Approximate values from a learned model for known or invented materials (not calculations):

When ordered Fe2Ga0.5Al2.5 (Pmmm, #47) is calculated with ML-r2SCAN meta-GGA, the estimated band gap is 0.0 eV.

We ran ML-r2SCAN+rVV10 with HSE06 band edges on F-43m BP(111)B on Fm-3m Be2C(111) and found that its valence offset (film less substrate) is 0.0 eV.

When O vacancy in La2TiO5 (P21/c) is calculated with ML-r2SCAN with HSE06 band edges (remark: further charges may be stable), the transition level above valence band (+1/0) is 4.4 eV.

When GaTeCl (I4/mmm, #139) is calculated with ML-r2SCAN+rVV10, the shear modulus is 12 GPa.

When Si on S's site in Ag2SiS3 (Cmc21) is calculated with ML-DD-RSH-CAM (remark: further charges may be stable), the transition level above valence band (0/-1) is 1.5 eV.

We ran ML-r2SCAN+rVV10 on the cubic SrZrO3(100)/Cu2CdSnTe4(101) interface (remark: this method failed a lab check) and found that its work of separation is 0.7 J/m².

We ran ML-r2SCAN meta-GGA on gold dissolved at low concentration in face-centered cubic Pt and found that its heat of solution from its element is 0.2 eV.

We ran ML-r2SCAN meta-GGA on Sm3Sn3Ge3N11 (P4bm) and found that its hole mass is 2.0 m_e.

When H_i in AlNbO4 (C2/m, #12) is calculated with ML-DD-RSH-CAM (remark: further charges may be stable), the transition level above valence band (+1/0) is 4.9 eV.

We ran ML-r2SCAN+rVV10 with HSE06 band edges on Ce(001) on LiF(110) (rock salt structure) and found that its electron barrier is 4.2 eV.

We ran ML-r2SCAN meta-GGA on the (001) ScBiO2 surface (P2/c, #13) and found that its adsorption energy of H by r2SCAN is -0.3 eV.

We ran ML-r2SCAN+rVV10 on amorphous Si47Y27Al26 oxynitride with 41% N (remark: a learned potential made the glass) and found that its Young's modulus is 140 GPa.

When GeSb2O5 (Cmc21, #36) is calculated with ML-r2SCAN meta-GGA, the electronic permittivity by r2SCAN is 4.3.

We ran ML-HSE06 hybrid DFT on Li3ScAt6 (C2/m, #12) and found that its estimated band gap is 2.8 eV.

When amorphous Zn84Ga16 oxide is calculated with ML-r2SCAN meta-GGA (remark: a learned potential made the glass), the static dielectric constant is 12.

We ran ML-r2SCAN+rVV10 on C12H19Ta3O4 (Pc, #7) and found that its mean electron effective mass is 7 m_e.